Estimates for ideal, clean interfaces

We ran surrogate r²SCAN+rVV10 on I4/mmm WSi2(001) on P6/mmm TaB2(0001) and found that its work of separation is 4.63 J/m².
When tetragonal Nb3B2(100)/cubic Au(110) is calculated with surrogate r²SCAN+rVV10, the work of separation is 3.5 J/m².